Estimated by a model fitted to DFT

Ca replacing a W atom paired with Sn in place of one W atom in 2H-WSe2 was studied in estimated HSE06, where its binding energy for Ca_W(-2) + Sn_W(-1) → Ca_W–Sn_W(-3) equals -0.41 eV. Mg on Sn's site next to interstitial Li in rutile SnO2 was studied in ML-HSE06, where its binding energy with the Fermi level at the valence band's top equals 0.15 eV. Pd(i)(+3) in LaAlO3 (rhombohedral) was studied in ML-predicted HSE06, where its migration energy equals 2.44 eV. Within ML-estimated HSE06, the Nb_In-Si_In complex in bixbyite In2O3 in Ia-3 is found to have a reaction energy gain for Nb_In(+2) + Si_In(+1) → Nb_In–Si_In(+3) of -0.08 eV. Al on Si's site next to Cd on Si's site in α-quartz SiO2 was studied in ML-estimated HSE06, where its binding energy, neutral complex from neutral partners equals 1.25 eV. Diffusing Pd interstitials with charge 0 in zinc-blende CdTe was studied in ML-r2SCAN, where its migration barrier equals 0.44 eV. A nearest-neighbor pair of a Mn_i interstitial and Fe in place of one Ga atom in wurtzite GaN was studied in ML-HSE06, where its binding energy (positive if they attract) (Fe_Ga(0) + Mn_i(0) → Fe_Ga–Mn_i(0)) equals 1.09 eV. The Zr interstitial with charge +4 in GaAs (zinc-blende) was studied in surrogate r2SCAN, where its migration energy equals 2.11 eV. Within estimated HSE06, the P_Sb-Cl_i complex in zinc-blende GaSb is found to have a binding energy of the -1 complex of 0.26 eV. Cd on Al's site next to interstitial O in wurtzite AlN was studied in ML-predicted HSE06 (remark: shallow levels aren't counted), where its -1/-3 ionization level above the VBM equals 3.57 eV. Within ML-predicted HSE06, the Bi_Si-O_C complex in beta-SiC (remark: shallow levels aren't counted) is found to have a (+2/+1) level measured from the valence band maximum of 0.78 eV. Within ML-predicted HSE06, Fe occupying one Al site paired with an extra Cu atom between lattice sites at nearest-neighbour distance in α-Al2O3 (remark: shallow levels aren't counted) is found to have a thermodynamic +1/0 level above the valence band of 3.68 eV.